Task: estimate the ML-r²SCAN result for HoAgCr2O8 [I-4].
Answer: bulk modulus K 115 GPa

Task: estimate the ML-r²SCAN result for In2 Mg7 Pt12 Rh6 Sn2 [Amm2].
Answer: bulk modulus K 177 GPa

Q: What does ML-r²SCAN give for intermetallic Mg3InBi2 [Cmmm]?
A: The bulk modulus K is 42 GPa.

Q: What does ML-r2SCAN+rVV10 give for C20H20Ni5N6O14 [P-1]?
A: The bulk modulus K is 33 GPa.